Estimated by a model fitted to DFT

radium(110) [Im-3m]/yttrium dodecaboride (110) [Fm-3m] stack / estimated r2SCAN+rVV10 / ideal work of separation 2.36 J/m^2
Pmc21 AlInN2(010) [wurtzite (10-10)] on P63/mmc BaNiO3(10-10) / estimated r2SCAN+rVV10 / ideal work of separation 1.48 J/m^2
titanium nitride (001) on a magnesium silicon nitride (100) substrate / estimated r2SCAN+rVV10 (remark: this method failed its lab check) / ideal work of separation 1.47 J/m^2
Pd13Te3(100) [Fd-3m]/lanthanum antimonide (100) [Fm-3m] stack / estimated r2SCAN+rVV10 / ideal work of separation 2.37 J/m^2
PtSb(10-10) [P63/mmc]/potassium cuprate(III) (110) [Cmcm] stack / estimated r2SCAN+rVV10 (remark: this method failed a lab check: work of separation) / ideal work of separation 0.48 J/m^2
dihafnium silicide (101) [I4/mcm]/Gd2BiO2(103) [I4/mmm] stack / estimated r2SCAN+rVV10 / ideal work of separation 2.33 J/m^2
P-3m1 HfTe2(0001) on Pm-3m LuMg(111) / estimated r2SCAN+rVV10 / ideal work of separation 1.4 J/m^2